Approximate values: calculated results with some random noise added.

We consider an interfacial Pb_Ge or Pb_Si defect in the Ge/Si(001) heterostructure (incorporated dose: 1.69x10^14 at/cm2), for which the approximate HSE06 partition energy (inside Ge less inside Si) is about 0.0 eV.
Here the unrelaxed work of separation for Al3Sb on amorphous HfO2 (remark: a learned potential made the glass) is given by approximate r2SCAN as about 2.24 J/m².
The migration barrier (in all three dimensions) obtained with approximate HSE06 for Si migration by the interstitial mechanism in Y3Al5O12 (Ia-3d, garnet, charge +4) is 2.04 eV.
For the energy relative to the main interface site (in place of Al, in the second atomic layer of AlN) of the Mg-on-Al or Mg-on-Ga substitutional defect at the interface of AlN on (0001) GaN (incorporated dose: 2.85x10^14 at/cm2), approximate r2SCAN yields 0.09 eV.
At the approximate r2SCAN level, the transition level above valence band (+1/0) for a complex of a magnesium substitutional on copper and a zinc substitutional on copper (MgCu–ZnCu) in cuprous oxide (Pn-3m, no. 224) (remark: the host may rearrange around Mg_Cu–Zn_Cu(+1); the host may rearrange around Mg_Cu–Zn_Cu(0)) is about 0.45 eV.
The approximate r2SCAN (Ansatz, on VASP's structure, k points: 4) result for the shift of the electron barrier of an amorphous Ti0.50Ge0.50 contact on Ge (sample 2) with Se in place of the Ge atom at site 7 in the film (adjacent to 4 Ti and 1 Ge) is 0.1 eV.
When the BiOCl/GaSe vdW heterojunction is treated with approximate r2SCAN+rVV10 with HSE06 band edges, the electron barrier from the lower sheet into the upper is about -1.2 eV.
Within the approximate HSE06 approximation, the migration barrier (within the (0 0 1) plane) for N migration by the vacancy mechanism in SiC (P63mc, 4H, on C's site, paired with a vacancy of C, charge -1) takes the value about 4.3 eV.
Estimated work of separation for Ibam V6Si5(010) on I41md NbP(103) (approximate r2SCAN+rVV10): 3.3 J/m².
Next is interstitial copper at the interface of germanium grown on (110)-oriented silicon (incorporated dose: 1.59x10^14 at/cm2) (remark: another sort of site lies lower), where approximate HSE06 puts the energy relative to the main interface site (as an interstitial, in the interface) at about -0.06 eV.
The approximate r2SCAN number for the migration barrier (in all three dimensions) of silicon diffusing interstitially in garnet YAG (+4 charge state) is 2.3 eV.
For a complex of a lanthanum substitutional on zirconium and a lanthanum substitutional on zirconium (LaZr–LaZr) in monoclinic zirconia (remark: the host may rearrange around La_Zr–La_Zr(+2)), the approximate r2SCAN metastable transition level above valence band (+2/+1) is -0.02 eV.
